Estimates, from a fitted model

For each compound: ML-estimated lattice parameter c [Å]; ML-estimated enthalpy of formation ΔH_f [eV atom⁻¹]
Ho0.95Er0.05Cu1.11As2 (space group #129) 9.81 -0.9
Mn0.58Ba1.42CoO2Cu2S2 (space group #139) 14.28 -1.5
europium(II) chloride fluoride (EuClF) (space group #129) 7.82 -3.5
C4H10Al (space group #109) 7.37 -0.11
V0.85P0.15O2 (space group #136) 4.976 -2.5
BrF6Li (space group #148) 12.41 -1.4
PbZr0.14Ti0.504Pr0.056Pd0.3O3 (space group #99) 7.71 -2.1
YGeRu (space group #129) 5.45 -0.76